Surrogate-model predictions

alpha-quartz SiO2 (space group P3221), gallium replacing a silicon atom next to a sodium atom occupying a silicon site / ML-HSE06 / complex binding energy for total charge -1 1.29 eV
3C-SiC, Zr_C + V_C complex, q = -2 / estimated HSE06 / long-range migration barrier 4.91 eV
Al2O3 (space group C2/m), migration of interstitial manganese, θ-phase, charge +3 / ML-r2SCAN / migration barrier 1 eV
monoclinic ZrO2 (space group P21/c), complex of Ge replacing a Zr atom and In in place of one Zr atom / estimated HSE06 (remark: shallow levels aren't counted) / +1/0 level, VBM-referenced 0.53 eV
monoclinic HfO2, complex of Na at an interstitial site and Mg substituting for Hf at nearest-neighbour separation / ML-HSE06 (remark: shallow levels aren't counted) / position of the +1/-1 level above the VBM 0.99 eV
wurtzite AlN, Fe replacing an Al atom next to a Mg_Al substitution / ML-predicted HSE06 / binding energy of the pair in charge state +1 0.25 eV
bixbyite Sc2O3, S substituting for O adjacent to the H_i defect / ML-predicted HSE06 / binding energy (Fermi level at the conduction band's bottom) 0.19 eV
ZnO (space group P63mc), N_i [+3], wurtzite / ML-estimated HSE06 / energy barrier for diffusion (excluding formation) 1.46 eV
wurtzite GaN, nearest-neighbor pair of an extra, interstitial Be atom and a vacancy on the N site / ML-predicted HSE06 / binding energy (positive if they attract) (v_N(-1) + Be_i(+2) → v_N–Be_i(+1)) 2.68 eV
HfZrO4 (space group Pc), complex of Na at a site normally held by Hf and an interstitial F atom at nearest-neighbour separation, an ordered alloy / ML-estimated HSE06 / binding energy of the -2 complex 1.46 eV